Formula	Space group	Functional	Average acoustic velocity [km s⁻¹]
La₃CSb	P6₃/mmc	ML-r2SCAN	2.2
Sc₃InGaSi₂	Imm2	ML-r2SCAN	4.0
DyMnHg	P6₃/mmc	ML-r2SCAN	2.1
BaCa₃Si₁₀O₆N₁₂	P1	ML-r2SCAN	5.1
AlRh4S8	P-1	ML-r2SCAN	3.4
Ba₃AuAlSi₂	I4/mcm	ML-r2SCAN	2.1
Ba₁₀Li₃Sn₁₀SbAu₂	Pmm2	ML-r²SCAN+rVV10	2.0
CuRuSn	C2/m	ML-r2SCAN	2.7
La₂GeIr₄P₃	P4̄m2	ML-r2SCAN	2.9
BaTiWO6	Pmc21	ML-r2SCAN	3.3
Li₂Re₃Ge	P6₃/mmc	ML-r2SCAN	2.9
Ti7Zn3FeNiIr6	Pmm2	ML-r2SCAN	3.0
Sc2Al3Pd20S5	Cmmm	ML-r2SCAN	2.5
Lu₃HfGaSiC₂	R3c	ML-r2SCAN	3.1
ErNi₂Ge₂	I4/mmm	ML-r2SCAN	2.7
Sr6Ta2Ge12B2Ru15Pt3	P4/mmm	ML-r2SCAN	3.0